ML-DFT-r2SCAN predicts that the (001) surface of Zr2CoSb (space group P21/m) has a surface energy of 1.4 J/m².
ML-DFT-r2SCAN predicts that the (121) surface of Ti2Zn3 (space group P4/m) has a surface energy of 1.7 J/m².
ML-r2SCAN+rVV10 predicts that the (10-14) surface of TaAs2S2 (space group R-3m) has a surface energy of 0.3 J/m².
ML-DFT-r2SCAN gives the (011) surface of Si6B7P7H36 (space group P2) a surface energy of 0.0 J/m².
ML-DFT-r2SCAN gives the (01-11) surface of ordered Ba0.5Sr0.5CuP (space group P-3m1) a surface energy of 0.7 J/m².
ML-DFT-r2SCAN predicts that the (110) surface of CoCu2W (space group P2/c) has a surface energy of 2.2 J/m².
ML-r2SCAN+rVV10 predicts that the (10-10) surface of Tb3CuSnS7 (space group P6_3) has a surface energy of 0.7 J/m².
ML-r2SCAN+rVV10 gives the (0001) surface of ZrAl14Ga (space group P-6m2) a surface energy of 1.0 J/m².
ML-DFT-r2SCAN predicts that the (101) surface of LuRuGe2 (space group Pbam) has a surface energy of 1.4 J/m².
ML-DFT-r2SCAN predicts that the (110) surface of Y2FeGaC (space group P4/mmm) has a surface energy of 1.6 J/m².
ML-DFT-r2SCAN predicts that the (102) surface of ordered Mg0.25Cd0.75Se (space group I-42m) has a surface energy of 0.4 J/m².
ML-DFT-r2SCAN predicts that the (02-21) surface of Hf5Ta3N10 (space group P-3m1) has a surface energy of 1.7 J/m².